Estimated by a model fitted to DFT

| formula | method | interfacial work of separation [J/m2] |
|---|---|---|
| TmAu(111) [Pm-3m] deposited on AuSn(10-10) [P6_3/mmc] | ML-estimated r2SCAN+rVV10 | 2.3 |